A fitted model's guesses for materials that may not exist (not calculations):

ML-r2SCAN+rVV10 predicts that Fm-3m TbAs(100) on Pnma SrCaGe(101), fit 3 (remark: this method failed a lab check) has a W_sep of 0.99 J/m2.
ML-DFT (r2SCAN) predicts that Y₆Te₂Se in C2/m has a resistivity ρ at 300 K of 84 μΩ-cm.
ML-DFT (r2SCAN) gives a Sn₃Ge₅Si₂O₂₀(001) slab in P2 a surface energy σ of 1.32 J/m2.
ML-DFT (r2SCAN) predicts that an Ir₂Zn₃Al₁₀Cs(115) slab in Amm2 has a vacuum work function of 3.71 eV.
ML-DFT (r2SCAN) predicts that MoW₆V₅ in Immm has a resistivity ρ at 300 K of 6.4 μΩ-cm.
ML-r2SCAN with HSE06 band edges gives a ZrGa₂/3C-SiC(110) stack (remark: this method failed a lab check) a Schottky barrier to the conduction band of 0.61 eV.
ML-hybrid DFT (HSE06) gives the (001) surface of Sr2MgWO6 in I4/m (from the bulk band edges) an ionisation energy of 5.45 eV.
ML-BEEF-vdW, on RPBE's structures gives a Ti₃Sc₂Ge₃(0001) slab in P6₃/mcm an E_ads of CH₃ (BEEF-vdW) of -0.36 eV.
ML-DFT (r2SCAN) predicts that a dilute Fe solute in Ga in Fm-3m has a ΔH_sol (elemental solute reference) of 0.26 eV.
ML-DFT (r2SCAN) predicts that an Ag₃CaSr₂(01-11) slab in P-3m1 has a vacuum work function of 2.62 eV.
ML-DFT (r2SCAN) gives Co₂ScCP in Cmcm a bulk modulus K of 201 GPa.
ML-RPBE gives an AlAs₂(010) slab in Pnnm a RPBE E_ad(CH₃) of 0.72 eV.
ML-hybrid DFT (HSE06) gives melt-quenched amorphous Te₄₉As₃₄Se₁₃Sb₄ (remark: a learned potential made the glass) an estimated E_gap (excl. tail states) of 1.42 eV.
ML-r2SCAN+U and HSE06 gives CuTa2O6 in P42/mnm a static dielectric constant of 39.9.
ML-r2SCAN+rVV10 predicts that MoSi₂(110)/single-layer α-In₂Se₃ (tetrahedral In down) has an unrelaxed work of separation W_sep of 1.41 J/m2.
an ML model of a learned potential predicts that melt-quenched amorphous Al₂O₃-La₂O₃-SiO₂ (molar ratio 43.4:33.6:23) has a density of 4.34 g/cm^3.
ML-r2SCAN with HSE06's shift predicts that amorphous Ge61B32Mg7 oxide (remark: a learned potential made the glass; this method failed a lab check) has an estimated optical gap E_opt from Tauc extrapolation of 5.14 eV.
ML-r2SCANh gives Ti15VS32 in C2/m an estimated band gap of 0.37 eV.
ML-r2SCAN+rVV10 gives Ti16ZnRe8Hg7 in P2/c a bulk modulus K of 156 GPa.
ML-hybrid DFT (HSE06) predicts that amorphous As oxynitride with 12% N (remark: a learned potential made the glass) has an estimated E_g (with band tails) of 3.63 eV.
ML-r2SCAN+rVV10 with HSE06 band edges gives Pd(111)/single-layer ZrS₃ (remark: this method failed a lab check) a Schottky barrier to the conduction band of 0.43 eV.
ML-r2SCAN+rVV10 predicts that the HfC(100)/GeO(11-20) [R3m] interface (remark: this method failed a lab check) has a W_sep of 1.17 J/m2.
ML-DFT (r2SCAN) predicts that SiP₃Pt in P422 has a G of 68 GPa.
ML-DFT (r2SCAN) gives AgSbTeS in Pnma a lattice contribution to the thermal conductivity at 300 K (directional average, single isotope per element, r2SCAN + BTE) of 0.57 W m-1 K-1.